At the ML-r²SCAN with HSE06 band edges level, Pt3Sn on SiGe(110) (remark: this method failed a lab check) shows an electron barrier of 0.80 eV.